Rough figures, taken from calculations and perturbed at random

approximate HSE06 predicts that O substituting for P adjacent to an empty In lattice site in zinc-blende InP (remark: O_P–v_In can rearrange into a lower defect; v_In can rearrange into a lower defect) has a complex binding energy for total charge -2 of 1.77 eV.
approximate HSE06 gives N substituting for O paired with substitutional Zn on the Ga sublattice in InGaZnO4 (space group P2/m) (an ordered alloy) a binding energy (positive if they attract) (N_O(0) + Zn_Ga(-1) → N_O–Zn_Ga(-1)) of -0.04 eV.
approximate HSE06 gives In on Hf's site next to S on O's site in monoclinic HfO2 (remark: a level of In_Hf–S_O may be missing) a binding energy (positive if they attract) (Fermi level at the conduction band's bottom) of 1.05 eV.
approximate HSE06 predicts that the Hf_Si-Si_N pair in β-Si3N4 (remark: some electrons of Hf_Si–Si_N(-3) may be the host's own; some electrons of Hf_Si(-2) may be the host's own) has a binding energy (Fermi level at the conduction band's bottom) of -0.22 eV.
approximate HSE06 gives the nearest-neighbour configuration of Ga substituting for Si and H at an interstitial site in zinc-blende SiGe (space group F-43m) (an ordered alloy) a binding energy (positive if they attract) (Fermi level at mid-gap) of 0.5 eV.
approximate HSE06 gives N occupying one O site as a nearest neighbour of one S atom in place of a host O atom in α-quartz SiO2 (space group P3221) a defect-pair binding energy for N_O(0) + S_O(+1) → N_O–S_O(+1) of 1.67 eV.
approximate HSE06 predicts that one H atom in an interstitial position directly beside Sn at a site normally held by Si in silicon has a binding energy when E_F lies at mid-gap of 0.18 eV.
approximate HSE06 predicts that the F_O-P_Si complex in zircon (ZrSiO4) has a neutral-state association energy of 3.2 eV.